According to ML-r²SCAN, Cu2SnGePt4 [Aem2] has a Fermi-level density of states g(E_F) in the presence of SOC of 0.298 per eV per atom.